Estimates, from a fitted model

Columns: ML-estimated index n; ML-estimated hardness [HV]; ML-estimated Debye temperature Θ_D [K]; ML-estimated compression modulus [GPa]; ML-estimated highest phonon frequency [cm⁻¹]
MgZrSi₃O₉ | 1.7 1184 655 150 1100
Rb₂Zn₂Mo₃O₁₂ (#198) | 1.7 335 258 27 970
CaAl2Ge2O8 | 1.6 669 456 90 950
In₂(SrS₂)₃ | 2.3 252 241 49 360
FeH₄NCl₃ | 1.7 138 286 21 2100
F₂HgO₃SiZn | 1.8 410 312 100 1000
Li₆S₂ClO₈F | 1.5 196 462 45 1300
FeH₂SeO₅ | 1.9 328 360 45 2300
GaN₀.₈C₀.₂ | 2.4 1648 608 190 800
SeF₆ | 1.3 97 152 6.9 840
Cs₆RbHg₄Cl₁₅ | 1.7 48.5 107 14 310
Cs₄Bi₂CdBr₁₂ | 2.0 72 129 16 190
BaAsS₂F | 2.1 125 211 26 480
Na₂MgF₄ | 1.3 196 498 58 520
Gd₂CuB₈O₁₆ | 1.7 1146 574 120 1500
Cd₂H₈S₃Cl₂O₁₂ | 1.6 138 297 29 2900